Surrogate-model predictions

At the surrogate HSE06 level, the Fe interstitial adjacent to Ni at an interstitial site in germanium (remark: shallow levels aren't counted) shows a transition level above valence band (+1/0) of 0.46 eV.
According to ML-estimated HSE06, Nb on Si's site next to interstitial H in α-quartz SiO2 (P3221) (remark: shallow levels aren't counted) has a ε(-1/-2) − E_V of 7.42 eV.